Rough figures, taken from calculations and perturbed at random

Q: What does approximate HSE06 give for Ca on Zr's site next to Cl on O's site in monoclinic ZrO2 (remark: the host may rearrange around Ca_Zr–Cl_O(+3); Ca_Zr–Cl_O(+3) may not be converged; the host may rearrange around Ca_Zr–Cl_O(+2); a lower state of Ca_Zr–Cl_O(+2) may be missing)?
A: The energy of the +3/+2 transition above the valence band top is 0.6 eV.

Q: What does approximate HSE06 give for a nearest-neighbor pair of B on the Mg site and B substituting for Mg in rock-salt MgO?
A: The position of the 0/-1 level above the VBM is 5.93 eV.

Q: What does approximate HSE06 give for Ca on the In site in bixbyite In2O3 (remark: the host may rearrange around Ca_In(+1))?
A: The transition level above valence band (+1/0) is 0.98 eV.

Task: estimate the approximate HSE06 result for the first-neighbour pair formed by Ag occupying one Zn site and interstitial H in B4 ZnO.
Answer: E(+1/0) − E_VBM 0.94 eV

Q: What does approximate HSE06 give for the first-neighbour pair formed by a single B vacancy and the V_N defect in h-BN?
A: The transition level above valence band (0/-1) is 2.32 eV.

Q: What does approximate HSE06 give for substitutional magnesium on the silicon sublattice paired with a sodium interstitial in low quartz (SiO2) (remark: the host may rearrange around Mg_Si–Na_i(-3); Mg_Si–Na_i(-3) may not be converged; at or just beyond a band edge in HSE06)?
A: The thermodynamic -1/-3 level above the valence band is 8.04 eV.

Q: What does approximate HSE06 give for substitutional Zn on the Cu sublattice beside Zn on the Cu site in cuprite Cu2O?
A: The location of ε(+2/+1) above the valence band edge is 1.1 eV.

Q: What does approximate HSE06 give for N in place of one O atom paired with an In vacancy in InGaZnO4 [P2/m] (an ordered alloy) (remark: N_O–v_In(+4) may not be converged; N_O–v_In(+2) may not be converged)?
A: The +4/+2 thermodynamic level (from VBM) is 0.78 eV.

Q: What does approximate HSE06 give for the W monovacancy in the first coordination shell of the H interstitial in bulk 2H-WSe2?
A: The energy of the +1/0 transition above the valence band top is -0.25 eV.

Q: What does approximate HSE06 give for N on O's site next to N on O's site in alpha-quartz GeO2?
A: The +1/0 thermodynamic level (from VBM) is 2.97 eV.

Q: What does approximate HSE06 give for F occupying one C site with the C monovacancy as its nearest neighbour in 4H-SiC?
A: The +1/0 thermodynamic level (from VBM) is 2.22 eV.

Q: What does approximate HSE06 give for Sr on Hf's site next to Sr on Hf's site in polar orthorhombic HfO2 [Pca21]?
A: The 0/-1 level, VBM-referenced is 1 eV.

Task: estimate the approximate HSE06 result for Sc on Ce's site next to a vacancy of O in ceria (CeO2).
Answer: E(+2/+1) − E_VBM 0.57 eV

Q: What does approximate HSE06 give for Sn on the In sublattice and the N-on-P substitution side by side in ZB InP?
A: The +1/0 ionization level above the VBM is 1.09 eV.

Q: What does approximate HSE06 give for C on N's site next to Zn on Al's site in wurtzite AlN (remark: C_N–Zn_Al(+4) can rearrange into a lower defect; C_N–Zn_Al(+4) may not be converged; C_N–Zn_Al(+3) has rearranged away from the named sites)?
A: The thermodynamic charge transition level (+4/+3) from the valence band is 1.07 eV.

Q: What does approximate HSE06 give for an empty P lattice site adjacent to Mg occupying one Ga site in zinc-blende GaP [F-43m]?
A: The ε(-2/-3) referenced to the valence band edge is 2.45 eV.